| Formula | Space group | Method | Result |
|---|---|---|---|
| Sr4ZnGe2N6 | Fddd | ML-r²SCAN | me* along c 0.30 m_e |
| SrTa₂O₆(100) [Pnma] grown on AlF₃(0001) [R-3c] | - | ML-r2SCAN+rVV10 | shortest distance across the interface 1.80 Å |